Estimates for ideal, clean interfaces

Within ML-predicted r²SCAN+rVV10, trigonal Ta2C(0001) on top of cubic LaMg(111) is found to have a work of separation of 2.63 J/m².

Within ML-predicted r²SCAN+rVV10, CsCl-type NdCd(100) on top of orthorhombic BaNb2O6(021) (remark: this method failed a lab check: work of separation) is found to have a work of separation of 1.79 J/m².